formula  symmetry  method  formation enthalpy [eV/atom]
W₂MnLi₂O₈  P1̄  ML-r2SCAN+U  -2.32